formula & symmetry & system & theory & remark & result \\
\hline
amorphous Al0.6Y0.4O1.5 on GaN & - & - & ML-r²SCAN with hybrid band edges & a learned potential made the glass; this method failed a lab check & conduction band offset (barrier for electrons) 2.01 eV \\
BaLaY3Si3O13 & P-1 & - & ML-r²SCAN & - & formation energy per atom -3.56 eV per atom \\
rhombohedral BeC3Cd3Si & R3 & - & ML-r²SCAN & - & bulk elastic modulus 117 GPa \\
triclinic Ir6La4Pt11Y2 & P-1 & - & ML-r²SCAN & - & formation energy per atom -0.91 eV per atom \\
monoclinic IrRuSnZr(2 0 -1) slab & C2/m & - & ML-RPBE & - & RPBE ΔE_ads(*C) 2.22 eV \\
MgSiAs2 & Pna21 & (100) surface & ML-r²SCAN & - & E_ads(H) from r2SCAN 0.05 eV \\
monoclinic NaO8Ta3 & C2/m & - & ML-r²SCAN+rVV10 & - & formation energy per atom -3.01 eV per atom \\
a-Mg–Ta–Hf–Pb–O–N (25.5 at.% Mg, 11.5 at.% Ta, 4.2 at.% Hf, 1.3 at.% Pb, 44.9 at.% O and 12.7 at.% N) & - & - & ML-r²SCAN with HSE06's shift & a learned potential made the glass; this method failed a lab check & predicted band gap energy by the Tauc method 3.96 eV \\